This document contains no calculations or measurements, only machine-learned estimates of what each named method would give. Some random noise has been added.

As for interstitial Hf with an extra Au atom between lattice sites as its nearest neighbour in InP (F-43m), the binding energy (energy released when two neutral defects form a neutral pair) with ML-predicted HSE06 comes out at 1.19 eV.
The value we adopt for the ML-predicted HSE06 neutral-pair binding energy of a single Sr atom replacing Zn and the P-on-O substitution on neighbouring sites in wurtzite ZnO is -0.8 eV.
The ML-predicted HSE06 value of the pair binding energy (neutral charge states, negative if unbound) for one O atom in an interstitial position paired with Na occupying one Ga site at nearest-neighbour distance in zinc-blende GaAs is 1.1 eV.
Method: ML-predicted HSE06; property: pair dissociation energy (energy needed to split the neutral pair into isolated neutral defects); structure: an extra Pt atom between lattice sites as a nearest neighbour of the Hf_i defect in Hf0.5Zr0.5O2 in hafnia's polar orthorhombic form, with Hf and Zr in alternate (001) planes; value: about 1.6 eV.
The ML-predicted HSE06 data give the neutral complex binding energy for the Mn interstitial as a nearest neighbour of Ga substituting for Si in ZrSiO4 as 5.6 eV.
What does ML-predicted HSE06 give for the complex binding energy (sum of the two neutral formation energies minus that of the neutral pair) of a single Fe interstitial and Zr occupying one Ce site on neighbouring sites in CeO2? 1.11 eV.
Within ML-predicted HSE06, the binding energy (cost of moving the two defects far apart, all species neutral) for monolayer WS2 with one Mn atom adsorbed on the sheet sitting right next to P occupying one S site comes to 3.0 eV.
We report the ML-predicted HSE06 binding energy (drop in energy from two distant neutral defects to one neutral pair) for Hf at an interstitial site captured by the Zn monovacancy in zinc-blende ZnTe as about 3.9 eV.
